monoclinic Nb4 O8 Sr1 [Cm, No. 8], (5 1 1) facet by ML-r²SCAN -> electron work function 3.43 eV
monoclinic Cs2 Mg1 S4 Sn1 [C2, No. 5], native cesium interstitial by ML-r²SCAN+rVV10 with HSE06 band edges (remark: further charges may be stable) -> ε(0/-1) − E<sub>v</sub> 3.08 eV
rhombohedral Ge1 In1 S1 [R-3m, No. 166] by ML-r²SCAN+rVV10 -> incompressibility 37.6 GPa
InAs<sub>0.875</sub>Sb<sub>0.125</sub>/In<sub>0.1875</sub>Al<sub>0.8125</sub>Sb heterojunction (substrate: In<sub>0.125</sub>Al<sub>0.875</sub>Sb(001)) by ML-HSE06 + SOC (remark: this method failed a lab check) -> conduction band step from InAs<sub>0.875</sub>Sb<sub>0.125</sub> to In<sub>0.1875</sub>Al<sub>0.8125</sub>Sb 1.52 eV
LiBr [Pm-3m] by ML-HSE06 -> predicted energy band gap 5.59 eV
Ag3ZnGa3 [C2/m], (100) surface by ML-PBEsol -> surface energy per unit area 0.74 J/m2
SiO<sub>2</sub>–Sc<sub>2</sub>O<sub>3</sub>–TiO<sub>2</sub>–Al<sub>2</sub>O<sub>3</sub> glass (53.5 mol% SiO<sub>2</sub>, 21.7 mol% Sc<sub>2</sub>O<sub>3</sub>, 19.1 mol% TiO<sub>2</sub>, 5.7 mol% Al<sub>2</sub>O<sub>3</sub>) by an ML model of a learned potential -> ρ 2.97 g/cc
amorphous B47Ca35Si13Ti5 oxide by ML-r²SCAN (remark: a learned potential made the glass) -> static dielectric constant ε<sub>0</sub> 7.8
Sr3Ta4Ti4Ge3 [R-3m], neutral Ti vacancy, Ti-rich by ML-r²SCAN -> formation energy 1.81 eV
monoclinic Al2 Au15 Cu2 Mo1 [C2/m, No. 12], (1 0 1) facet by ML-r²SCAN -> electron work function 4.98 eV
interface between TaRu and a-SiO<sub>2</sub> by ML-r²SCAN (remark: a learned potential made the glass) -> work of separation with slabs frozen at the interface geometry 1.72 J/m2
orthorhombic ZnSiN<sub>2</sub>(100)/tetragonal CuGaSe<sub>2</sub>(101) interface, fit 2 by ML-r²SCAN+rVV10 with HSE06 band edges -> valence band step from CuGaSe<sub>2</sub> to ZnSiN<sub>2</sub> -1.52 eV
SrAl12O19 [P63mc], at 300 K by ML-r²SCAN -> isotopically pure lattice thermal conductivity 5.3 W/(m·K)
a-Hf<sub>0.8</sub>Ba<sub>0.2</sub>O<sub>1.8</sub>/GaN gate stack by ML-r²SCAN with hybrid band edges (remark: a learned potential made the glass; this method failed a lab check) -> conduction band step from GaN to Hf<sub>0.8</sub>Ba<sub>0.2</sub>O<sub>1.8</sub> 1.99 eV
cubic Ni4 Pd1 W1 [F-43m, No. 216], (1 1 0) facet by ML-PBEsol -> electron work function 4.71 eV
monoclinic Li2 Pb1 Se4 Zr1 [P2/m, No. 10] by ML-r²SCAN -> hole effective mass m<sub>h</sub>* 0.35 m₀
interface between crystalline Rh<sub>3</sub>Pt and a-Al<sub>2</sub>O<sub>3</sub> by ML-r²SCAN (remark: a learned potential made the glass) -> work of separation with slabs frozen at the interface geometry 1.16 J/m2
orthorhombic N5 Sr5 V1 [Pbcm, No. 57], (1 1 1) facet by ML-r²SCAN+rVV10 -> VBM depth below vacuum 1.97 eV
rhombohedral Ag1 Au1 [R-3m, No. 166], (10-14) facet by ML-r²SCAN+rVV10 -> electron work function 4.74 eV
MgF<sub>2</sub>(110) with a Cu(001) overlayer by ML-r²SCAN+rVV10 (remark: this method failed a lab check) -> work of separation (WoS) 0.60 J/m2
In<sub>0.4375</sub>Ga<sub>0.5625</sub>As<sub>0.625</sub>P<sub>0.375</sub>/In<sub>0.0625</sub>Al<sub>0.9375</sub>As heterojunction (substrate: GaSb(110)) by ML-HSE06 + SOC (remark: this method failed a lab check) -> conduction band step from In<sub>0.4375</sub>Ga<sub>0.5625</sub>As<sub>0.625</sub>P<sub>0.375</sub> to In<sub>0.0625</sub>Al<sub>0.9375</sub>As 0.77 eV
Rb2Sr3O4 [R-3m], (0001) surface by ML-r²SCAN+U+rVV10 -> VBM depth below vacuum 1.55 eV
YIn3Se6 [P-4m2] by ML-r²SCAN+rVV10 -> formation enthalpy -1.02 eV atom⁻¹
orthorhombic Cu1 La1 S3 Sr1 [Cmcm, No. 63] by ML-r²SCAN+rVV10 (remark: without LO-TO splitting) -> highest Γ-point phonon frequency 290 cm⁻¹